Surrogate-model predictions

Task: estimate the surrogate r²SCAN+rVV10 result for Pm-3m PdCu3(110) on Fm-3m Co(110).
Answer: work of separation per unit area 4.61 J/m2

Task: estimate the surrogate r²SCAN+rVV10 result for a LiI (111)/CaMg2Bi2 (0001) junction.
Answer: work of separation per unit area 0.5 J/m2

Task: estimate the surrogate r²SCAN+rVV10 result for an Al (100)/AcOCl (001) junction (remark: this method failed a lab check: work of separation).
Answer: work of separation per unit area 0.26 J/m2

Q: What does surrogate r²SCAN+rVV10 give for a HgPo (110)/Sn (100) junction?
A: The work of separation per unit area is 0.94 J/m2.

Q: What does surrogate r²SCAN+rVV10 give for an α-W (110)/ZnGeN2 (010) junction (remark: this method failed a lab check: work of separation)?
A: The work of separation per unit area is 3.27 J/m2.

Task: estimate the surrogate r²SCAN+rVV10 result for a NiAl (110)/TiTc (110) junction.
Answer: work of separation per unit area 4.01 J/m2

Q: What does surrogate r²SCAN+rVV10 give for P63/mmc Os(0001) on P-3m1 Ag2F(01-11)?
A: The work of separation per unit area is 2.43 J/m2.

Q: What does surrogate r²SCAN+rVV10 give for a Bi2TeO6 (110)/AgAlSe2 (110) junction?
A: The work of separation per unit area is 1.21 J/m2.

Task: estimate the surrogate r²SCAN+rVV10 result for a BaTe (100)/SiO2 (100) (I-42d) junction.
Answer: work of separation per unit area 1.43 J/m2

Task: estimate the surrogate r²SCAN+rVV10 result for a Tl (0001)/TiCoSb (110) junction (remark: this method failed a lab check: work of separation).
Answer: work of separation per unit area 1.35 J/m2

Task: estimate the surrogate r²SCAN+rVV10 result for a cubic GeTe (111)/BeO (11-20) junction.
Answer: work of separation per unit area 0.3 J/m2

Task: estimate the surrogate r²SCAN+rVV10 result for an As (0001)/NbRu (101) junction.
Answer: work of separation per unit area 2.2 J/m2